Learned estimates of DFT results for materials that may not exist.

formula; method; remark; work of separation W_sep [J m⁻²]
YP (100) on top of YF3 (010); ML-r2SCAN+rVV10; this method failed a lab check; 0.6
RbBr (110) on top of MgNb2O6 (010); ML-r2SCAN+rVV10; this method failed a lab check; 0.5
LaRu2 (111) on top of LiH (100), fit 2; ML-r2SCAN+rVV10; this method failed a lab check; 1.1
MgGeP2 (101) on top of BaHfN2 (001); ML-r2SCAN+rVV10; this method failed a lab check; 1.1
RuP2 (010) on top of InTaO4 (110); ML-r2SCAN+rVV10; this method failed a lab check; 1.2
NiGe (001) on top of AlAsO4 (10-12), fit 2; ML-r2SCAN+rVV10; this method failed a lab check; 1.7
Ru (10-11) on top of YSn3 (110) (Pm-3m); ML-r2SCAN+rVV10; this method failed a lab check; 3.2
C2/c LiTa3O8(110) on Pbcn AlTaO4(010); ML-r2SCAN+rVV10; this method failed a lab check; 1.4
P63/mmc Ti2AlN(0001) on Pnma BaCO3(101); ML-r2SCAN+rVV10; this method failed a lab check; 1.1
Fm-3m CaS(100) on I41/amd Mg2NF(001); ML-r2SCAN+rVV10; this method failed a lab check; 0.8
Ta2O5 (100) on top of SrO (100); ML-r2SCAN+rVV10; this method failed a lab check; 1.2
FeSi (110) on top of AlInP2 (100) [zincblende (110)]; ML-r2SCAN+rVV10; this method failed a lab check; 2.1
K2PdCl4 (001) on top of GaAs (110); ML-r2SCAN+rVV10; this method failed a lab check; 0.1
hexagonal MoTe2 (0001) on top of NdMg2 (111); ML-r2SCAN+rVV10; this method failed a lab check; 1.1
Pa (110) on top of GaAs (100), fit 2; ML-r2SCAN+rVV10; this method failed a lab check; 2.6
YMg (111) on top of LaGa2 (0001), fit 3; ML-r2SCAN+rVV10; this method failed a lab check; 3.0